Neural-network predictions for real and hypothetical materials (not calculations)

We ran ML-r2SCAN on In2CdGeP4 (121) in I-4 and found that its surface energy γ is 0.78 J/m2.
When Bi3V7La4N6O19 (010) in Pna21 is calculated with ML-r2SCAN, the surface energy γ is 0.75 J/m2.